These calculated values have been blurred a little, so none is exact

* zinc-blende InP in F-43m, nearest-neighbour pair of O occupying one P site and S at a site normally held by P: approximate HSE06 (remark: the host may rearrange around O_P–S_P(0)) transition level above valence band (+2/0) 0.68 eV
* α-CaF2, nearest-neighbor pair of an O_F substitution and Na replacing a Ca atom: approximate HSE06 -1/-2 level, VBM-referenced 5.31 eV
* HfO2 in Pca21, silicon replacing a hafnium atom next to zirconium substituting for hafnium: approximate HSE06 +1/0 ionization level above the VBM 1.35 eV
* Hf0.5Zr0.5O2 in hafnia's polar orthorhombic form, with Hf and Zr in alternate (001) planes, one F atom in place of a host O atom as a nearest neighbour of the N_O substitutional defect: approximate HSE06 location of ε(+2/0) above the valence band edge 1.43 eV
* monoclinic ZrO2 in P21/c, single H interstitial and one Al atom in place of a host Zr atom on neighbouring sites: approximate HSE06 energy of the +1/0 transition above the valence band top 0.26 eV
* wurtzite ZnO in P63mc, In substituting for Zn next to a vacancy left by a missing Zn atom: approximate HSE06 energy of the +1/0 transition above the valence band top 0.31 eV
* α-quartz SiO2, single B atom replacing Si adjacent to the Sn_Si substitutional defect: approximate HSE06 (remark: the host may rearrange around B_Si–Sn_Si(+1)) +1/0 level, VBM-referenced 0.49 eV
* cubic Y2O3 in Ia-3, substitutional zirconium on the yttrium sublattice paired with a V_O vacancy: approximate HSE06 position of the +2/+1 level above the VBM 3.1 eV
* beta-Si3N4, substitutional Hf on the Si site and the Hf-on-Si substitution on neighbouring sites: approximate HSE06 (remark: some electrons of Hf_Si–Hf_Si(-3) may be the host's own) transition level for -2/-3 relative to the VBM 5.99 eV
* β-Ga2O3, Fe_Ga-Mg_Ga complex: approximate HSE06 energy of the 0/-1 transition above the valence band top 0.76 eV
* crystalline InGaZnO4, with Ga and Zn ordered in rows, Sn_In-W_In complex: approximate HSE06 (remark: at or just beyond a band edge in HSE06) transition level for +2/+1 relative to the VBM 3.23 eV
* α-Al2O3 in R-3c, 1NN complex of one Y atom in place of a host Al atom with the La-on-Al substitution: approximate HSE06 position of the 0/-1 level above the VBM 7.81 eV
* hexagonal La2O3 in P-3m1, carbon substituting for oxygen: approximate HSE06 0/-1 charge-state transition energy above the VBM 3.42 eV
* 4H-SiC, Al_Si-Sc_Si pair: approximate HSE06 (0/-1) level measured from the valence band maximum 0.31 eV
* bixbyite In2O3, N atom occupying an O site next to Sn on the In site: approximate HSE06 (remark: N_O–Sn_In(+5) has rearranged away from the named sites; the host may rearrange around N_O–Sn_In(+5); N_O–Sn_In(+5) may not be converged; the host may rearrange around N_O–Sn_In(+3)) location of ε(+5/+3) above the valence band edge 0.21 eV
* zinc-blende GaP, N on P's site next to Si on Ga's site: approximate HSE06 E(0/-1) − E_VBM 1.86 eV
* bulk hexagonal BN, O at a site normally held by N immediately neighbouring C occupying one B site: approximate HSE06 ε(+1/0) referenced to the valence band edge 2.57 eV
* silicon, Ge_Si-In_Si pair: approximate HSE06 (remark: Ge_Si–In_Si(+1) may not be converged; Ge_Si–In_Si(0) may not be converged; at or just beyond a band edge in HSE06) location of ε(+1/0) above the valence band edge 0.23 eV
* rock-salt MgO, B on Mg's site next to F on O's site: approximate HSE06 (remark: B_Mg–F_O(-2) can rearrange into a lower defect; B_Mg–F_O can rearrange into a lower defect; at or just beyond a band edge in HSE06) position of the -1/-2 level above the VBM 6.2 eV
* diamond (C), vacancy left by a missing C atom adjacent to Al substituting for C: approximate HSE06 E(0/-1) − E_VBM 1.01 eV
* cassiterite (SnO2), nearest-neighbor pair of a Zn_Sn substitution and substitutional N on the O sublattice: approximate HSE06 (remark: N_O–Zn_Sn(+5) may not be converged) ε(+5/+3) referenced to the valence band edge -0.05 eV
* wurtzite GaN in P63mc, Li_Ga-F_i pair: approximate HSE06 (remark: Li_Ga–F_i can rearrange into a lower defect) transition level above valence band (-1/-2) 2.48 eV
* zinc-blende GaAs, Mg_Ga-V_Ga complex: approximate HSE06 (remark: Mg_Ga–v_Ga can rearrange into a lower defect) ε(-2/-3) − E_V 0.51 eV
* wurtzite AlN, Sc at a site normally held by Al paired with an empty N lattice site at nearest-neighbour distance: approximate HSE06 energy of the +2/+1 transition above the valence band top 1.11 eV